Surrogate-model predictions

According to ML-r2SCAN+rVV10, the orthorhombic FeB(210)/hexagonal KSnAs(101̄0) interface (remark: this method failed a lab check: work of separation) has a work of separation of 1 J/m².
According to ML-r2SCAN+rVV10, the hexagonal Ru(0001)/cubic FeNi₃(100) interface has a work of separation of 5 J/m².
At the ML-r2SCAN+rVV10 level, Fm-3m Rh(111) on R-3 ZnSnF6(01-12) (remark: this method failed a lab check: work of separation) shows a work of separation of 0.4 J/m².
According to ML-r2SCAN+rVV10, the cubic PrB₆(111)/face-centered cubic Al(111) interface has a work of separation of 1.4 J/m².
At the ML-r2SCAN+rVV10 level, the inverse perovskite Ti₃AlN(110)/cubic TiN(100) interface shows a work of separation of 3.6 J/m².
At the ML-r2SCAN+rVV10 level, the CaCu5-type YCo₅(112̄1)/cubic Laves phase PrMg₂(110) interface shows a work of separation of 3 J/m².
According to ML-r2SCAN+rVV10, Ce(001) deposited on TiSi-ended Mn5Si3-structured Ti₅Si₃(0001) (remark: this method has passed no lab check, and failed one on pairs that react) has a work of separation of 2.7 J/m².
According to ML-r2SCAN+rVV10, the rhombohedral Y₂C(101̄4)/cubic Ca₃BiN(110) interface (remark: this method failed a lab check: work of separation) has a work of separation of 0.8 J/m².
At the ML-r2SCAN+rVV10 level, the cubic YB₁₂(100)/α-Ti₃SiC₂(0001) interface shows a work of separation of 5.1 J/m².
At the ML-r2SCAN+rVV10 level, Sc(0001) on BaO-ended BaZrO3(001) (cubic perovskite structure) (remark: this method failed a lab check: a work of adhesion's change between two substrates) shows a work of separation of 1.4 J/m².
According to ML-r2SCAN+rVV10, P-62m Pd2Ge(11-21) on Pnma Mg2SiO4(100) (remark: this method failed a lab check: work of separation) has a work of separation of 1 J/m².
At the ML-r2SCAN+rVV10 level, P63/mmc Tc(0001) on I4/mmm In(001) shows a work of separation of 2.7 J/m².
At the ML-r2SCAN+rVV10 level, Fm-3m CaO(100) on Pca21 CoAsS(100) shows a work of separation of 0.6 J/m².
According to ML-r2SCAN+rVV10, the tetragonal ZrSiS(001)/orthorhombic AgCuS(010) interface (remark: this method failed a lab check: work of separation) has a work of separation of 0.6 J/m².
According to ML-r2SCAN+rVV10, the body-centered cubic Li(111)/orthorhombic RuGa₂(001) interface (remark: this method failed a lab check: work of separation) has a work of separation of 2.1 J/m².
According to ML-r2SCAN+rVV10, the bct In(001)/P-AuBr(001) interface (remark: this method failed a lab check: work of separation) has a work of separation of 0.3 J/m².
At the ML-r2SCAN+rVV10 level, the orthorhombic WTe₂(001)/face-centered cubic Au(110) interface shows a work of separation of 0.9 J/m².
According to ML-r2SCAN+rVV10, V(110) on Si-ended Mo3Si(110) (A15 structure) (remark: this method has passed no lab check, and failed one on pairs that react) has a work of separation of 4.8 J/m².
At the ML-r2SCAN+rVV10 level, Cmcm ZrTe5(010) on P63/mmc BaAgP(0001) (remark: this method failed a lab check: work of separation) shows a work of separation of 0.6 J/m².
At the ML-r2SCAN+rVV10 level, the hexagonal Tc(101̄1)/cubic CoSi₂(111) interface shows a work of separation of 4.4 J/m².
According to ML-r2SCAN+rVV10, Tl(0001) deposited on Hf-ended orthorhombic perovskite-structured SrHfO₃(010) (remark: this method failed a lab check: a work of adhesion's change between two substrates) has a work of separation of 0.6 J/m².
At the ML-r2SCAN+rVV10 level, the hexagonal MoP(101̄0)/rutile-type IrO₂(100) interface shows a work of separation of 2.7 J/m².
According to ML-r2SCAN+rVV10, the B2 YbIn(110)/orthorhombic Na₂PtO₂(010) interface (remark: this method failed a lab check: work of separation) has a work of separation of 1.3 J/m².
According to ML-r2SCAN+rVV10, the cubic LaSb(100)/orthorhombic ZrPtGe(001) interface has a work of separation of 1.8 J/m².